ML estimates for possibly hypothetical materials (not calculations).

[ML-HSE06] Rb2NiNp3O12 (space group C2/m, no. 12): high-frequency dielectric constant = 3.95
[ML-r2SCAN with HSE06 band edges] CdGeAsP (space group Cc, no. 9), Tm atom occupying a Cd lattice site (Tm(Cd)), growth conditions giving the lowest defect formation energy (remark: further charges may be stable): E_form (E_F at midgap) = 1.83 eV
[ML-HSE06 on a learned potential's paths] zinc selenide (space group F-43m, no. 216), V(Zn) migration, ion charge: 2, path: the easiest: migration barrier = 1.22 eV
[ML-r2SCAN+rVV10] Cs2K2Nb6SnPbCl22 (space group R-3m), at 300 K: κ_L (isotopically pure) = 0.44 W m⁻¹ K⁻¹
[ML-r2SCAN+U] SrYNiO4 (space group Cmcm, no. 63): estimated band gap = 0.00 eV
[ML-r2SCAN] B4Al9Ge3 (space group Pmm2, no. 25): plasma frequency = 4.85 eV
[ML-r2SCAN with HSE06 band edges] ScIn3/GaAs(110) interface (remark: this method failed a lab check): n-type Schottky barrier = 0.48 eV
[ML-HSE06 with spin–orbit coupling] InxAl1−xSb (x = 0.25)/AlxGa1−xSb (x = 0.375) heterojunction on InAs(001) (remark: this method failed a lab check): conduction band discontinuity ΔE_c (positive if higher in Al0.375Ga0.625Sb) = -0.07 eV